Output of a DFT surrogate for real and hypothetical materials (not calculations):

TiMnRuAl(111) surface in F4̄3m; ML-r2SCAN meta-GGA; work function 3.82 eV
MgMnSi2S6 in C2/c, (110) surface, from the bulk band edges; ML-r2SCAN+U; ionization energy 6.29 eV
Ni alloyed with As (T = 700 K); ML-r2SCAN meta-GGA; free energy of segregation to grain boundaries -0.62 eV
Mo₃Al₄B₂ in Cmmm; ML-r2SCAN meta-GGA; shear modulus 120 GPa
F4̄3m GaP (100) with a Pm3̄m MgAg (110) overlayer, lattice match 3; ML-r2SCAN+rVV10 with HSE06 band edges (remark: this method failed a lab check); electron barrier 1.35 eV
LaIn7Al24P32 in P-43m, La on Al's site, in the growth that favours it most; ML-r2SCAN with HSE06 band edges (remark: further charges may be stable); formation energy with Fermi level in mid gap 2.17 eV
R-3c LaAlO3(11-20) on I41md NbP(001); ML-r2SCAN+rVV10 (remark: this method failed a lab check); work of separation 2.40 J/m²
MgTiO₃ in R3̄; ML-HSE06 hybrid DFT; static dielectric constant 17.6
RaMoO₄ in I4₁/a, V_{Ra}, in the growth that favours it most; ML-r2SCAN with HSE06 band edges (remark: further charges may be stable); formation energy with Fermi level in mid gap 1.47 eV
CaInBr₃ in Cmcm; ML-r2SCAN and r2SCAN+rVV10; static dielectric constant 19.4
GaTa₃O₉ in P2₁/c; ML-HSE06 hybrid DFT; electronic permittivity 4.48
Y5Si3 on ZnO(0001); ML-r2SCAN meta-GGA; interface energy -4.74 J/m²
Y₂GeO₅ in C2/c, Oᵢ; ML-r2SCAN with HSE06 band edges (remark: further charges may be stable); transition level above valence band (+1/0) 1.17 eV
Rb₄Mg₃Cd₄Sb₁₂P₂ in R3̄m; ML-r2SCAN+rVV10 (remark: without LO-TO splitting); highest zone-center phonon frequency 352 cm-1
Ti₂PtN(011̄8) surface in R3̄m; ML-RPBE; adsorption energy of OH by RPBE -1.53 eV
Si (100)–Sc₅Si₃ interface, with segregated Al; ML-r2SCAN meta-GGA; interface energy 0.75 J/m²
Al₂SeO₂ in C2/m, at 300 K; ML-r2SCAN+rVV10; isotopically pure lattice thermal conductivity 13.6 W/(m K)
BAs (001)–Sc₅Si₃ interface; ML-r2SCAN with HSE06 band edges (remark: this method failed a lab check); electron barrier 0.95 eV
BHfSiOxNy glass (B:Hf:Si = 42:31:27, O:N = 50:50); ML-r2SCAN+rVV10 (remark: a learned potential made the glass); density 5.07 g/cm³
Ba₂CdAs₂(010) surface in Cmc2₁, from the bulk band edges; ML-r2SCAN+rVV10; ionization energy 2.95 eV
c-BN (001)–AuZn interface; ML-r2SCAN meta-GGA; interface energy 4.63 J/m²
Fm3̄m CaS (100) deposited on Pm3̄m PbTiO₃ (100), lattice match 2; ML-r2SCAN+rVV10 with HSE06 band edges; valence offset (film less substrate) 0.99 eV
MgV₈(061) surface in Cmcm; ML-DFT (PBEsol); surface energy 2.24 J/m2
C₁₀H₁₂ClNO in R3; ML-HSE06 hybrid DFT; predicted band gap 4.89 eV
KRb3Lu4O8 in R-3m; ML-r2SCAN meta-GGA; predicted band gap 3.89 eV
β-Al₁.₂₅In₀.₂₅Ga₀.₅O₃/β-In₀.₂₅Ga₁.₇₅O₃ heterojunction on β-AlIn₀.₂₅Ga₀.₇₅O₃(010); an ML model of a dielectric-dependent hybrid+SOC (remark: this method failed a lab check); hole barrier from the first layer into the second -0.12 eV
ZnWO4 in I41/a, Zn on W's site; ML-r2SCAN with HSE06 band edges (remark: further charges may be stable); transition level above valence band (+1/0) 1.35 eV
BaSr₂As₂ in P3̄m1, Srᵢ; ML-DD-RSH-CAM (remark: further charges may be stable); transition level above valence band (+1/0) 2.35 eV
amorphous Si67Al33 oxynitride with 18% N; ML-r2SCAN meta-GGA (remark: a learned potential made the glass); formation energy -2.57 eV/atom
crystalline OsZrN₂/ZrO₂, with 2 interfacial O atoms per nm²; ML-r2SCAN meta-GGA (remark: a learned potential made the glass; this method failed a lab check); effective work function 3.96 eV
P2₁/c Ag₂SiS₃ (001) with an I4/mmm WSi₂ (001) overlayer; ML-r2SCAN+rVV10 with HSE06 band edges (remark: this method failed a lab check); electron barrier 1.00 eV
Zr₄AlN₂ in Cmcm, V_{N}×, N-rich; ML-r2SCAN meta-GGA; formation energy 4.28 eV